ML-r2SCAN+rVV10 with HSE06 band edges gives a chlorine dopant on a sulfur site in BaTeS3 (Pnma, #62) (in the growth limit that most favours this defect) (remark: further charges may be stable) a ΔEf(q = 0) with the Fermi energy at the VBM of 1.19 eV.
ML-r2SCAN with HSE06 band edges predicts that F on O's site in PrInO3 (Pnma) (in the growth that favours it most) (remark: further charges may be stable) has a ΔEf(q = 0) with the Fermi energy at the VBM of 2.05 eV.
ML-r2SCAN with HSE06 band edges gives Mg on Cu's site in Cu2Ga2SeS3 (C2) (in the growth that favours it most) (remark: further charges may be stable) a ΔEf(q = 0) with the Fermi energy at the VBM of 1.56 eV.
ML-r2SCAN+rVV10 with HSE06 band edges gives a magnesium dopant on an indium site in Ag2In2TeSe3 (C2, #5) (in the growth limit that most favours this defect) (remark: further charges may be stable) a ΔEf(q = 0) with the Fermi energy at the VBM of 1.19 eV.